Estimates, from a fitted model

# ML-estimated formation enthalpy [eV atom⁻¹]; ML-estimated T_m [K]; ML-estimated Young's modulus [GPa]
FeP0.97As0.03 [Pnma] | -0.53, 1544, 316
Ba2Ce4CrO11 | -3.43, 2136, 132
ScBi25O39 | -1.33, 1164, 75
Ce2NbN3 | -1.68, 2385, 246
dicobalt trisulfide (Co2S3) | -0.53, 1317, 151
HfC3 | -0.18, 2442, 265
Eu2TiFeCl2O5 | -2.87, 1548, 101
TaAgH3N3 | -0.31, 804, 48.2
bromine pentoxide (Br2O5) | 0.03, 378, 28.3
SrCeB5O10 | -3.06, 1472, 163
Hf11Si10 | -0.89, 2678, 254
Co6.96Mo6.04 | -0.05, 1653, 248
Eu5Ge3 | -0.81, 1519, 59
AlC2 | 0.19, 1691, 185
SrCu(CO3)2 | -1.90, 1226, 75
Ca2GeCN4 | -0.87, 1615, 74
SrCe0.9Dy0.1O2.975 | -3.54, 2170, 145
Cr3Bi | 0.15, 1354, 118
Bi2S6O21 | -1.36, 692, 48.6
GaFeNi2 | -0.26, 1361, 120
AgAs(HO2)2 | -1.07, 665, 34.6
La3AlMgS7 | -2.13, 1657, 78
DyAl0.71Ga2.29 | -0.56, 1268, 111
SrLa2MoO7 | -3.17, 1850, 124